Learned estimates of DFT results for real and hypothetical materials (not simulated directly).

compound  space group  theory  static dielectric constant ε0
MgFe3Ge2O8  R-3m  ML-r2SCAN+U and HSE06  10
Se5Sr3Zr  Cmcm  ML-r2SCAN and PBEsol+U  28
F6MgO2Zn2  P1  ML-r2SCAN+U and HSE06  5.4
La2Se2O  Pnma  ML-r2SCAN and r2SCAN+rVV10  18
HgCd4Se5  R3m  ML-r2SCAN and r2SCAN+rVV10  12
Mo2O9STe  Pnma  ML-r2SCAN+D4  15
O12Te3W  P-1  ML-r2SCAN meta-GGA  20
Ba2F18Mg7  P-1  ML-r2SCAN meta-GGA  8
HAlO2  C2  ML-r2SCAN meta-GGA  7
F8Tc3  P-3m1  ML-r2SCAN+rVV10 and HSE06  6.4
MnInAlS4  I-4  ML-r2SCAN meta-GGA  8
LaS2  Pnma  ML-r2SCAN and r2SCAN+rVV10  18
Ga2MgTe4  I-4  ML-r2SCAN and r2SCAN+rVV10  10
Ca2FeGaO5  C2  ML-r2SCAN meta-GGA  19
monoclinic O4PPr  -  ML-r2SCAN meta-GGA  11
BaO6Ta2Zr  R-3  ML-r2SCAN meta-GGA  17
Co3MgO4  Pm-3m  ML-r2SCAN+U, with HSE06's ε∞  12
H10Mg3Sr2  C2/m  ML-r2SCAN meta-GGA  13
MnZr2O5  Cmcm  ML-r2SCAN+U and HSE06  15
InS2Tl  R-3m  ML-r2SCAN meta-GGA  36
B4Li3O12Y3  P6_3mc  ML-r2SCAN meta-GGA  8
Ga2HgTe4  P2_12_12_1  ML-r2SCAN and r2SCAN+rVV10  14
BaP2Sn2  Pmmn  ML-r2SCAN meta-GGA  18
MnSr2O4·2H2O  C2/c  ML-r2SCAN+U+rVV10 and HSE06  11